Machine-learning estimates for known or invented materials (not calculations):

ML-r2SCAN+rVV10 gives Li4PbSi2Se6 [C2] (remark: without LO-TO splitting) a highest zone-center phonon of 517 cm⁻¹.
ML-r2SCAN predicts that Li2SrO2 [P-3m1, No. 164] (remark: without LO-TO splitting) has a highest zone-center phonon of 553 cm⁻¹.
ML-HSE06 gives PaSbO5 [C2/c, No. 15] (remark: without LO-TO splitting) a highest zone-center phonon of 852 cm⁻¹.
ML-r2SCAN predicts that C12H8CaN2O6 [P2_1/c, No. 14] (remark: without LO-TO splitting) has a highest zone-center phonon of 3436 cm⁻¹.
ML-r2SCAN+U gives Ra7Ti4O12 [P21/c] (remark: without LO-TO splitting) a highest zone-center phonon of 724 cm⁻¹.
ML-r2SCAN+rVV10 gives Na2AgPS4 [I-42m] (remark: without LO-TO splitting) a highest zone-center phonon of 523 cm⁻¹.
ML-r2SCAN gives Na2PdO2 [Immm, No. 71] (remark: without LO-TO splitting) a highest zone-center phonon of 538 cm⁻¹.
ML-r2SCAN gives Y5Pt2Pd12 [P4_2/nmc, No. 137] (remark: without LO-TO splitting) a highest zone-center phonon of 214 cm⁻¹.
ML-HSE06 predicts that GdScSe3 [Pnma] (remark: without LO-TO splitting) has a highest zone-center phonon of 278 cm⁻¹.
ML-r2SCAN+U predicts that MnP-type cobalt monophosphide (remark: without LO-TO splitting) has a highest zone-center phonon of 449 cm⁻¹.
ML-r2SCAN+rVV10 predicts that NbTlHg4BiS6 [Cmcm, No. 63] (remark: without LO-TO splitting) has a highest zone-center phonon of 376 cm⁻¹.
ML-r2SCAN+U predicts that Ga2MnNbO6 [P2_1/c, No. 14] (remark: without LO-TO splitting) has a highest zone-center phonon of 785 cm⁻¹.
ML-r2SCAN predicts that Nb8P3N3 [Cmmm, No. 65] (remark: without LO-TO splitting) has a highest zone-center phonon of 608 cm⁻¹.
ML-r2SCAN+U predicts that BaRaV4Ni4O16 [Pca21] (remark: without LO-TO splitting) has a highest zone-center phonon of 942 cm⁻¹.
ML-r2SCAN predicts that TiSiSe4 [Cmmm, No. 65] (remark: without LO-TO splitting) has a highest zone-center phonon of 399 cm⁻¹.
ML-r2SCAN+U predicts that Ta2MnFe3Sb6O24 [Pmn2_1, No. 31] (remark: without LO-TO splitting) has a highest zone-center phonon of 829 cm⁻¹.
ML-r2SCAN+U gives Ca3VO4(AsO4) [C2/m, No. 12] (remark: without LO-TO splitting) a highest zone-center phonon of 948 cm⁻¹.
ML-r2SCANh predicts that Sr5Nb4O15 [P-3m1, No. 164] (remark: without LO-TO splitting) has a highest zone-center phonon of 884 cm⁻¹.
ML-r2SCAN gives Ta2HgC [P63mc] (remark: without LO-TO splitting) a highest zone-center phonon of 691 cm⁻¹.
ML-r2SCAN+U predicts that Ba2ZrVO6 [P-1, No. 2] (remark: without LO-TO splitting) has a highest zone-center phonon of 791 cm⁻¹.
ML-PBEsol+U predicts that Ca3Fe2O6 [I4/mmm, No. 139] (remark: without LO-TO splitting) has a highest zone-center phonon of 695 cm⁻¹.
ML-r2SCAN+rVV10 predicts that Ba2MnBiP [C2/m, No. 12] (remark: without LO-TO splitting) has a highest zone-center phonon of 352 cm⁻¹.
ML-r2SCAN gives HfTi2O6 [Cm, No. 8] (remark: without LO-TO splitting) a highest zone-center phonon of 829 cm⁻¹.
ML-r2SCAN+U predicts that KPuO4 [C2/c] (remark: without LO-TO splitting) has a highest zone-center phonon of 826 cm⁻¹.